Estimates, from a fitted model

For each compound: ML-estimated heat of formation [eV/atom]; ML-estimated atomic volume [Å^3]; ML-estimated total thermal conductivity [W/(cm K)]; ML-estimated highest phonon frequency [cm-1]; ML-estimated Debye temperature Θ_D [K]
Ce₂MnO₃ (No. 71) is -3.14 14.88 0.035 452 365
AlVO4 is -2.80 11.49 0.044 1017 645
AgP₂Sn₆ is -0.08 24.8 0.14 221 200
TlGdO2 is -2.55 17.53 0.016 461 239
Al₂OsNi (No. 221) is -0.60 12.83 0.61 369 458
PtGa₃ (No. 166) is -0.46 16.93 0.19 235 267
BaBe₁₃ is 0.00 10.98 0.36 848 833
K5Se3 is -1.27 32.7 0.013 167 201